Predictions of a model fitted to DFT for materials that may not exist (not simulated directly).

* In₀.₅Ga₀.₅As₀.₃₁₂₅Sb₀.₆₈₇₅–AlAs₁₋ₓSbₓ (x = 0.8125) heterointerface, (001) orientation, at the in-plane lattice constant of InAs: ML-HSE06 + spin-orbit coupling (remark: this method failed a lab check) ΔEc (AlAs₀.₁₈₇₅Sb₀.₈₁₂₅ relative to In₀.₅Ga₀.₅As₀.₃₁₂₅Sb₀.₆₈₇₅) 0.76 eV
* orthorhombic CaBa₂As₂(1 1 0) (Cmcm): ML-r²SCAN surface formation energy 0.55 J m⁻²
* bilayer FeBr3: ML-r2SCAN+rVV10 (remark: this method failed a lab check) ideal work of separation 0.202 J m⁻²
* tetragonal NiTiZr₂ (P4mm): ML-r²SCAN estimated bandgap 0.00 eV